Predictions of a model fitted to DFT for known or invented materials (not simulated directly):

ML-HSE06 + spin-orbit coupling gives the Al0.3125Ga0.6875As0.125P0.875/GaP0.125As0.875 heterojunction, (001) orientation, at the in-plane lattice constant of GaAs (remark: this method failed a lab check) a band offset VBM(Al0.3125Ga0.6875As0.125P0.875) − VBM(GaAs0.875P0.125) of -0.4 eV.

ML-HSE06 + spin-orbit coupling predicts that the Cd0.5625Zn0.4375S/Zn0.6875Cd0.3125S0.375Se0.625 heterojunction, (001) orientation, at the in-plane lattice constant of Zn0.1875Mg0.8125S (remark: this method failed a lab check) has a band offset VBM(Zn0.4375Cd0.5625S) − VBM(Zn0.6875Cd0.3125S0.375Se0.625) of -0.5 eV.

ML-HSE06 + spin-orbit coupling predicts that the Ga0.125In0.875As/In0.3125Al0.5625Ga0.125P heterojunction, (001) orientation, at the in-plane lattice constant of GaAs (remark: this method failed a lab check) has a band offset VBM(In0.875Ga0.125As) − VBM(In0.3125Al0.5625Ga0.125P) of 1.0 eV.

ML-HSE06 + spin-orbit coupling gives the CdTe/Hg0.5Mg0.5Se0.4375Te0.5625 heterojunction, (110) orientation, at the in-plane lattice constant of CdTe (remark: this method failed a lab check) a band offset VBM(CdTe) − VBM(Hg0.5Mg0.5Se0.4375Te0.5625) of 0.2 eV.

ML-HSE06 + spin-orbit coupling gives the Hg0.375Cd0.1875Mg0.4375Se/ZnTe0.6875S0.3125 heterojunction, (110) orientation, at the in-plane lattice constant of GaAs (remark: this method failed a lab check) a band offset VBM(Hg0.375Cd0.1875Mg0.4375Se) − VBM(ZnS0.3125Te0.6875) of -0.6 eV.

ML-HSE06 + spin-orbit coupling gives the GaSb0.9375As0.0625/In0.875Ga0.125As0.6875P0.3125 heterojunction, (001) orientation, at the in-plane lattice constant of In0.125Al0.875Sb (remark: this method failed a lab check) a band offset VBM(GaAs0.0625Sb0.9375) − VBM(In0.875Ga0.125As0.6875P0.3125) of 0.5 eV.

ML-HSE06 + spin-orbit coupling predicts that the In0.125Al0.6875Ga0.1875As0.5625P0.4375/Ga0.375Al0.625As heterojunction, (110) orientation, at the in-plane lattice constant of GaAs (remark: this method failed a lab check) has a band offset VBM(In0.125Al0.6875Ga0.1875As0.5625P0.4375) − VBM(Al0.625Ga0.375As) of -0.2 eV.

ML-HSE06 + spin-orbit coupling gives the Sn0.125Ge0.875/Ge0.5Si0.5 heterojunction, (110) orientation, at the in-plane lattice constant of Ge (remark: this method failed a lab check) a band offset VBM(Ge0.875Sn0.125) − VBM(Si0.5Ge0.5) of 0.6 eV.

ML-HSE06 + spin-orbit coupling predicts that the Si0.59375Ge0.375Sn0.03125/In0.3125Al0.6875As0.375Sb0.625 heterojunction, (110) orientation, at the in-plane lattice constant of Ge (remark: this method failed a lab check) has a band offset VBM(Si0.59375Ge0.375Sn0.03125) − VBM(In0.3125Al0.6875As0.375Sb0.625) of -0.4 eV.

ML-HSE06 + spin-orbit coupling predicts that GaAs/In0.75Ga0.25P0.625Sb0.375 on Ge(001) (remark: this method failed a lab check) has a band offset VBM(GaAs) − VBM(In0.75Ga0.25P0.625Sb0.375) of -0.6 eV.

ML-HSE06 + spin-orbit coupling predicts that Ge/Si0.78125Ge0.21875 on Si0.5Ge0.5(110) (remark: this method failed a lab check) has a band offset VBM(Ge) − VBM(Si0.78125Ge0.21875) of 0.7 eV.

ML-HSE06 + spin-orbit coupling gives the In0.125Al0.875P0.25Sb0.75/In0.5Al0.5As0.875P0.125 heterojunction, (110) orientation, at the in-plane lattice constant of GaAs0.625Sb0.375 (remark: this method failed a lab check) a band offset VBM(In0.125Al0.875P0.25Sb0.75) − VBM(In0.5Al0.5As0.875P0.125) of 0.7 eV.

ML-HSE06 + spin-orbit coupling predicts that the In0.3125Ga0.6875As0.5Sb0.5/InP heterojunction, (110) orientation, at the in-plane lattice constant of InP (remark: this method failed a lab check) has a band offset VBM(In0.3125Ga0.6875As0.5Sb0.5) − VBM(InP) of 1.0 eV.

ML-HSE06 + spin-orbit coupling gives In0.9375Ga0.0625P/GaSb on InP(110) (remark: this method failed a lab check) a band offset VBM(In0.9375Ga0.0625P) − VBM(GaSb) of -1.3 eV.

ML-HSE06 + spin-orbit coupling predicts that the GaP0.75As0.25/Cd0.0625Zn0.9375Se heterojunction, (110) orientation, at the in-plane lattice constant of ZnS0.8125Se0.1875 (remark: this method failed a lab check) has a band offset VBM(GaAs0.25P0.75) − VBM(Zn0.9375Cd0.0625Se) of 0.4 eV.

ML-HSE06 + spin-orbit coupling predicts that the Hg0.375Zn0.625S0.625Se0.375/In0.4375Al0.5625As0.5P0.5 heterojunction, (110) orientation, at the in-plane lattice constant of InP (remark: this method failed a lab check) has a band offset VBM(Hg0.375Zn0.625S0.625Se0.375) − VBM(In0.4375Al0.5625As0.5P0.5) of -0.4 eV.

ML-HSE06 + spin-orbit coupling gives the GaSb0.125As0.875/GaP0.5625As0.4375 heterojunction, (001) orientation, at the in-plane lattice constant of InP (remark: this method failed a lab check) a band offset VBM(GaAs0.875Sb0.125) − VBM(GaAs0.4375P0.5625) of 0.2 eV.

ML-HSE06 + spin-orbit coupling gives the Al0.6875In0.3125As/In0.0625Al0.1875Ga0.75N heterojunction, (0001) orientation, at the in-plane lattice constant of AlN (remark: this method failed a lab check) a band offset VBM(In0.3125Al0.6875As) − VBM(In0.0625Al0.1875Ga0.75N) of 0.8 eV.

ML-HSE06 + spin-orbit coupling predicts that the AlSb0.5As0.5/GaSb0.625As0.375 heterojunction, (110) orientation, at the in-plane lattice constant of GaP0.5625Sb0.4375 (remark: this method failed a lab check) has a band offset VBM(AlAs0.5Sb0.5) − VBM(GaAs0.375Sb0.625) of -0.6 eV.

ML-HSE06 + spin-orbit coupling predicts that the Ga0.3125Al0.6875As/ZnTe0.75S0.25 heterojunction, (001) orientation, at the in-plane lattice constant of GaAs (remark: this method failed a lab check) has a band offset VBM(Al0.6875Ga0.3125As) − VBM(ZnS0.25Te0.75) of -0.4 eV.

ML-HSE06 + spin-orbit coupling predicts that the InSb0.6875As0.3125/InSb0.4375P0.5625 heterojunction, (110) orientation, at the in-plane lattice constant of InAs (remark: this method failed a lab check) has a band offset VBM(InAs0.3125Sb0.6875) − VBM(InP0.5625Sb0.4375) of 0.5 eV.

ML-HSE06 + spin-orbit coupling gives Ge/Si0.9375Ge0.0625 on Si(110) (remark: this method failed a lab check) a band offset VBM(Ge) − VBM(Si0.9375Ge0.0625) of 1.0 eV.

ML-HSE06 + spin-orbit coupling predicts that the Ga0.3125Al0.6875Sb/MgTe0.3125Se0.6875 heterojunction, (001) orientation, at the in-plane lattice constant of Hg0.625Cd0.375S (remark: this method failed a lab check) has a band offset VBM(Al0.6875Ga0.3125Sb) − VBM(MgSe0.6875Te0.3125) of 1.8 eV.

ML-HSE06 + spin-orbit coupling gives the In0.0625Al0.6875Ga0.25N/In0.125Al0.3125Ga0.5625N heterojunction, (0001) orientation, at the in-plane lattice constant of GaN (remark: this method failed a lab check) a band offset VBM(In0.0625Al0.6875Ga0.25N) − VBM(In0.125Al0.3125Ga0.5625N) of -0.3 eV.

ML-HSE06 + spin-orbit coupling predicts that the GaAs/GaP heterojunction, (001) orientation, at the in-plane lattice constant of GaAs0.375P0.625 (remark: this method failed a lab check) has a band offset VBM(GaAs) − VBM(GaP) of 0.6 eV.

ML-HSE06 + spin-orbit coupling gives the GaP0.625As0.375/Cd0.5Zn0.5Se heterojunction, (001) orientation, at the in-plane lattice constant of InP (remark: this method failed a lab check) a band offset VBM(GaAs0.375P0.625) − VBM(Zn0.5Cd0.5Se) of 0.8 eV.

ML-HSE06 + spin-orbit coupling predicts that Zn0.0625Mg0.9375S/In0.6875Ga0.3125As0.3125P0.6875 on GaAs(001) (remark: this method failed a lab check) has a band offset VBM(Zn0.0625Mg0.9375S) − VBM(In0.6875Ga0.3125As0.3125P0.6875) of -2.2 eV.

ML-HSE06 + spin-orbit coupling gives the Ga0.8125Al0.1875Sb/InAs heterojunction, (001) orientation, at the in-plane lattice constant of ZnSe (remark: this method failed a lab check) a band offset VBM(Al0.1875Ga0.8125Sb) − VBM(InAs) of 0.7 eV.

ML-HSE06 + spin-orbit coupling gives the Al0.625In0.375As/In0.8125Ga0.1875As0.1875P0.8125 heterojunction, (001) orientation, at the in-plane lattice constant of GaAs (remark: this method failed a lab check) a band offset VBM(In0.375Al0.625As) − VBM(In0.8125Ga0.1875As0.1875P0.8125) of 0.0 eV.

ML-HSE06 + spin-orbit coupling predicts that the Ga0.5625In0.4375P/Al0.4375Ga0.5625As heterojunction, (001) orientation, at the in-plane lattice constant of Si (remark: this method failed a lab check) has a band offset VBM(In0.4375Ga0.5625P) − VBM(Ga0.5625Al0.4375As) of -0.3 eV.

ML-HSE06 + spin-orbit coupling gives the Al0.9375In0.0625As/AlP0.1875As0.8125 heterojunction, (110) orientation, at the in-plane lattice constant of InP (remark: this method failed a lab check) a band offset VBM(In0.0625Al0.9375As) − VBM(AlAs0.8125P0.1875) of 0.1 eV.

ML-HSE06 + spin-orbit coupling predicts that GaSb/AlAs0.8125P0.1875 on GaAs(001) (remark: this method failed a lab check) has a band offset VBM(GaSb) − VBM(AlAs0.8125P0.1875) of 1.8 eV.